A fitted model's guesses for known or invented materials (not simulated directly).

Cd(0001) on Sr2TiO4(001) (K2NiF4 structure)
functional: ML-r²SCAN+rVV10 with HSE06 band edges
electron injection barrier: 0.87 eV

F6 Rb2 Ti1(01-12) surface (R-3m)
functional: ML-r2SCAN
E_vac − E_VBM: 8.33 eV

Bi3 Cu1 O24 P6 (R3), at 300 K
functional: ML-r2SCAN
isotope-pure lattice thermal conductivity (LTC): 1.28 W m-1 K-1

Mg2Ag3Au2 (C2/m), (010) surface
functional: ML-RPBE
E_ads(H) from RPBE: 0.17 eV

Hf1 Mg1 Zr1 (P4mm)
functional: ML-r2SCAN
intraband plasma frequency: 3.40 eV

Ba3Sr4Ca2 (P422)
functional: ML-r2SCAN
intraband plasma frequency: 1.48 eV

In1 O16 Sb2 Sn4 Tl1 (Cmcm)
functional: ML-r2SCAN
high-frequency relative permittivity: 4.39

I1 O9 Sm1 V2 (Pbcm)
functional: ML-r2SCAN
K0: 71 GPa

SrReN3 (R3c), (11-20) surface, from the bulk band edges
functional: ML-r2SCAN
E_vac − E_VBM: 5.69 eV

Lu1 Te2 Tl1 (R-3m), Sn incorporated on the Lu sublattice
functional: ML-r²SCAN+rVV10 with HSE06 band edges
remark: further charges may be stable
transition level ε(0/−) measured from the VBM: 0.01 eV

film of NiSi(001) on ScPdSb(100)
functional: ML-r²SCAN+rVV10 with HSE06 band edges
remark: this method failed a lab check
electron injection barrier: 0.44 eV

Al2WSi (P42/mmc), (112) surface
functional: ML-r2SCAN
specific surface energy: 1.69 J/m^2